Surrogate-model predictions for known or invented materials

| Compound | Space group | System | Functional | Remark | Result |
|---|---|---|---|---|---|
| BaZr5Ti12Cd6As7N9 | Cmcm | - | ML-r²SCAN | - | smallest principal value of unscreened ħω_p 0.86 eV |
| Ca2AgAl4Sb3 | P-4m2 | - | ML-r²SCAN | - | reflectivity at the bottom of the spectral dip 48.7 % |
| Ba2SrAl2As2P2 | C2/c | - | ML-r²SCAN+rVV10 and r²SCAN | - | strongest IR peak position 326 cm^-1 |
| ZnBeSe2 | Pna2_1 | - | ML-r²SCAN | - | lattice vibrational free energy at 50 K 43.2 meV per atom |
| ScReAl2Si2 | P6_3/mmc | - | ML-r²SCAN | - | magnetisation μ0M 0.020 T |
| GaTiAsO6 | Pc | - | ML-r²SCAN | - | refractive index n 2.24 |
| Sr2Cu4Pt3Ge | P-4m2 | - | ML-r²SCAN | - | imaginary part of the interband dielectric function at 0.75 eV 41.9 |
| KBaP3O6N3H3 | C2/m | - | ML-r²SCAN | - | Fröhlich α (electrons) 3.21 |
| AgAl3As2O2 | P-4m2 | O_{Al}, in the growth that favours it most | ML-r²SCAN with HSE06 band edges | further charges may be stable | E_form at the VBM (q = +1) 4.05 eV |
| Ta3Mo | Fm-3m | - | ML-r²SCAN | - | position of the reflectivity dip 549 nm |
| TiSc5N6 | C2/m | - | ML-r²SCAN | - | elastic tensor component C33 470 GPa |
| Ti2VAl | F-43m | - | ML-r²SCAN | - | position of the reflectivity dip 542 nm |